# Values estimated by a neural network

a PrBr3(10-10)/Ge(100) heterostructure was studied in ML-r2SCAN+rVV10 with HSE06 band edges (remark: 4f levels left out), where its valence band offset Ev(film) − Ev(substrate) equals -3.11 eV.
a ZnO(0001)A/ZrGeTe4(010) heterostructure was studied in ML-r2SCAN+rVV10 with HSE06 band edges, where its valence band offset Ev(film) − Ev(substrate) equals -2.15 eV.
Within ML-r2SCAN+rVV10 with HSE06 band edges, P63mc PbI2(0001) [4H polytype] on Imma Ca3GeO(001) is found to have a valence band offset Ev(film) − Ev(substrate) of -2.48 eV.
a CdZnTe2(100) [zincblende (110)]/Ca2Si(100) heterostructure was studied in ML-r2SCAN+rVV10 with HSE06 band edges, where its valence band offset Ev(film) − Ev(substrate) equals -0.84 eV.
a Cu2GeS3(010)/RuP2(010) heterostructure was studied in ML-r2SCAN+rVV10 with HSE06 band edges, where its valence band offset Ev(film) − Ev(substrate) equals 0.53 eV.
Fm-3m NdN(100) on F-43m AlP(110) was studied in ML-r2SCAN+rVV10 with HSE06 band edges (remark: 4f levels left out), where its valence band offset Ev(film) − Ev(substrate) equals 0.23 eV.
Within ML-r2SCAN+rVV10 with HSE06 band edges, a SrO2(001)/Zn3N2(001) (P42/nmc) heterostructure is found to have a valence band offset Ev(film) − Ev(substrate) of -2.27 eV.
Within ML-r2SCAN+rVV10 with HSE06 band edges, an AlAs(110)/rhombohedral LaAlO3(01-12) heterostructure is found to have a valence band offset Ev(film) − Ev(substrate) of 2.46 eV.